Calculated results with some random noise added

HfO2 (Pca21), Y on Hf's site next to a vacancy of O by approximate HSE → binding energy (positive if they attract) (Y_Hf(-1) + v_O(+1) → Y_Hf–v_O(0)) 0.26 eV